ML estimates

Calculations on the (131) surface of Cu1 Fe3 O10 Sr2 (space group Fmmm, no. 69) with ML-RPBE yield a RPBE-calculated chlorine adsorption energy ΔE_Cl* of 0.1 eV.

With ML-RPBE, we obtain for the (001) surface of Cr2 Si1 (space group Fddd, no. 70) a RPBE-calculated hydrogen adsorption energy ΔE_H* of -0.5 eV.

Calculations on the (001) surface of ordered Ba₀.₅Ca₀.₅Ag (space group Pmma, no. 51) with ML-RPBE yield a RPBE-calculated hydrogen adsorption energy ΔE_H* of -0.2 eV.

Calculations on the (110) surface of Nb2 Sb1 Ti1 (space group I-4, no. 82) with an ML model of the study of adsorption in HSE06+D4 (starting from r²SCAN's structures) yield an OH adsorption energy (HSE06+D4) of -2.2 eV.

With ML-RPBE, we obtain for the (114) surface of Al1 Cu3 Ni4 (space group I4/mmm, no. 139) a RPBE-calculated hydrogen adsorption energy ΔE_H* of -0.5 eV.

With an ML model of the study of adsorption in HSE06 (starting from r²SCAN's structures), we obtain for the (201) surface of CaCu3As (space group P4/nmm) an Ead of S using HSE06 of -1.6 eV.

With ML-RPBE, we obtain for the (110) surface of As3 Bi4 Mn1 Sb1 Sr5 (space group Fm-3m, no. 225) a RPBE-calculated hydrogen adsorption energy ΔE_H* of 0.0 eV.

With ML-r²SCAN, we obtain for the (103) surface of Fe4 Ga8 Sc1 (space group I4/mmm, no. 139) an O adsorption energy (r2SCAN) of -1.1 eV.